These calculated values have been blurred a little, so none is exact

ordered ferroelectric Hf<sub>0.5</sub>Zr<sub>0.5</sub>O<sub>2</sub> (No. 7), Cu diffusing interstitially, charge state +2, unpaired electrons: 1 by approximate r2SCAN → migration barrier along [1 0 0] 1.59 eV
alpha-quartz SiO<sub>2</sub>, P<sub>Si</sub>–v<sub>O</sub> by approximate HSE06 → E<sub>bind</sub> for P<sub>Si</sub><sup>×</sup> + v<sub>O</sub><sup>×</sup> ⇌ (P<sub>Si</sub>–v<sub>O</sub>)<sup>×</sup> (> 0 is attractive) 1.26 eV
ferroelectric orthorhombic HfO<sub>2</sub>, Al<sub>Hf</sub>–Ti<sub>Hf</sub> by approximate HSE06 → E<sub>bind</sub> for Al<sub>Hf</sub><sup>×</sup> + Ti<sub>Hf</sub><sup>×</sup> ⇌ (Al<sub>Hf</sub>–Ti<sub>Hf</sub>)<sup>×</sup> (> 0 is attractive) 0.55 eV
alpha-Al2O3 (R-3c), Y on Al's site next to Y on Al's site by approximate HSE06 → ε(0/+1) − E<sub>v</sub> 0.46 eV
4H-SiC (No. 186), migration of the Ge<sub>Si</sub>–v<sub>Si</sub> pair, charge state 0, unpaired electrons: 2 by approximate r2SCAN → migration barrier at least along [2 1 0] 4.48 eV
wurtzite GaN (P63mc), Al on Ga's site next to C on N's site by approximate HSE06 → E<sub>bind</sub> for neutral defects (> 0 is attractive) -0.68 eV
GaAs, v<sub>As</sub>–v<sub>Ga</sub> by approximate HSE06 (remark: v_As can rearrange into a lower defect; v_Ga can rearrange into a lower defect) → E<sub>bind</sub> for v<sub>As</sub><sup>•</sup> + v<sub>Ga</sub>′ ⇌ (v<sub>As</sub>–v<sub>Ga</sub>)<sup>×</sup> (> 0 is attractive) 2.33 eV